Calculated results with some random noise added

compound; case; method; remark; transition level above valence band (+1/-2) [eV]
crystalline InGaZnO4, with Ga and Zn ordered in rows; Zn vacancy; approximate HSE06; "the host may rearrange around v_Zn(+1); a lower state of v_Zn(+1) may be missing"; 1.2